Machine-learning estimates, not calculations

Calculations on interstitially diffusing I in the -1 charge state in Si2N2O [Cmc21] (orthorhombic) with ML-predicted r2SCAN yield a migration energy of 0.81 eV.
With estimated HSE06, we obtain for a single Ni interstitial and the Re_B substitutional defect on neighbouring sites in cubic BAs [F-43m] (remark: shallow levels aren't counted) a position of the +1/0 level above the VBM of 1.08 eV.
Calculations on a complex of an antimony atom occupying a hafnium site and scandium in place of one zirconium atom in HfZrO4 [Pc] (an ordered alloy) with estimated HSE06 (remark: shallow levels aren't counted) yield a +1/0 level below the conduction band minimum of 5.01 eV.
Calculations on Bi substituting for Ge next to Ni at a Ge site in diamond-cubic Ge [Fd-3m] with ML-estimated HSE06 (remark: shallow levels aren't counted) yield a location of ε(+1/-1) above the valence band edge of 0.1 eV.
With ML-predicted HSE06, we obtain for Ge migration by the interstitial mechanism in WS2 [P63/mmc] (bulk 2H, charge +2) a rate-limiting migration barrier of 1.25 eV.
Calculations on the Li_i-Ni_i complex in β-Ga2O3 with ML-estimated HSE06 (remark: shallow levels aren't counted) yield a ε(+3/+2) measured down from the conduction band edge of 2.03 eV.
With ML-predicted HSE06, we obtain for Sr at a Mo site next to Ti in place of one Mo atom in bulk 2H-MoS2 a Fermi-level-dependent binding energy at the conduction band's bottom of -1.2 eV.
With estimated r2SCAN, we obtain for Sb in interstitial configuration, q = +3 in GeO2 (rutile) a hopping barrier for long-range diffusion of 1.82 eV.